These calculated values have been blurred a little, so none is exact

Crystal; Symmetry; Case; Functional; Remark; Result
4H-SiC; -; Si-site vacancy complexed with interstitial F (V_Si–F_i); approximate HSE06; v_Si–F_i can rearrange into a lower defect; transition level above valence band (-1/-2) 3.08 eV
m-ZrO2; -; Ti substituting for Zr complexed with a Zr-site vacancy (TiZr–VZr); approximate HSE06; "some electrons of Ti_Zr–v_Zr(-5) may be the host's own; Ti_Zr–v_Zr(-5) may not be converged; Ti_Zr–v_Zr can rearrange into a lower defect"; transition level above valence band (-4/-5) 4.79 eV
β-Ga2O3; C2/m; O interstitial complexed with an O interstitial (O_i–O_i); approximate HSE06; -; transition level above valence band (+2/0) 1.12 eV
ferroelectric orthorhombic HfO2; -; Y substituting for Hf complexed with Zr substituting for Hf (YHf–ZrHf); approximate HSE06; -; transition level above valence band (0/-1) 0.64 eV
diamond cubic Si; Fd-3m; substitutional Al dopant complexed with a substitutional B dopant (AlSi–BSi); approximate HSE06; -; transition level above valence band (-1/-2) 0.41 eV
wurtzite AlN; -; Be substituting for Al complexed with an Al-site vacancy (BeAl–VAl); approximate HSE06; "Be_Al–v_Al(+1) can rearrange into a lower defect; the host may rearrange around Be_Al–v_Al(+1); Be_Al–v_Al can rearrange into a lower defect"; transition level above valence band (+1/0) 1.61 eV
ordered Hf0.5Zr0.5O2; Pc; Sc substituting for Hf complexed with Sr substituting for Hf (ScHf–SrHf), compositionally ordered alloy; approximate HSE06; the host may rearrange around Sc_Hf–Sr_Hf(+1); transition level above valence band (+1/0) 0.67 eV
alpha-Al2O3; R-3c; Ge substituting for Al complexed with Ti substituting for Al (GeAl–TiAl); approximate HSE06; -; transition level above valence band (-1/-2) 6.37 eV